According to ML-r2SCAN, germanium(IV) sulfide in Pna21, No. 33 has a polaron effective mass m*p (electron) of 1.12 m_e.
According to ML-r2SCAN, K4AgCu3F12 in I4/mmm, No. 139 has an energy of cohesion of 3.72 eV atom⁻¹.
According to ML-r2SCAN, Pd2OsPt in P4/mmm, No. 123 has a spin polarization at the Fermi level of -1 %.
At the ML-r2SCAN level, Y12AlFe3Co57Pt3 in Pnma, No. 62 shows an energy of the lowest non-ferromagnetic order relative to the ferromagnetic state of 44 meV per magnetic atom.
At the ML-r²SCAN+U and HSE06 level, LuGeO4 in P2/c, No. 13 shows an integrated molar absorption coefficient of the strongest IR band of 877 km/mol.
At the ML-r2SCAN level, Sr3Ni8Ag in R3m, No. 160 shows an elastic stiffness constant C13 of 65 GPa.
According to ML-r2SCAN, PdIrSb2 in Fm-3m, No. 225 has a volume-normalised absorption cross-section of a small spherical particle in water over 700–1350 nm of 5.16 μm²/μm³.
According to ML-r²SCAN+rVV10, C32H26Se2 in P-1 has a ρ of 1.58 g cm⁻³.
According to ML-r2SCAN, SrMg2Zn2 in Amm2, No. 38 has a transverse elastic wave velocity vt of 2.22 km/s.
According to ML-r²SCAN+U shifted to the HSE06 gap, ZrV3O9 in Cc, No. 9 has a birefringence at a wavelength of 589 nm of 0.161.
At the ML-r2SCAN level, CsCa4Mg4Al15Zn6 in P3m1, No. 156 shows a plasmonic quality factor −ε1/ε2 at 633 nm of 0.22.
At the ML-r²SCAN+U and PBEsol+U level, Sc3FeSi6Se3O16 in Cc, No. 9 shows an elastic stiffness constant C13 of 37 GPa.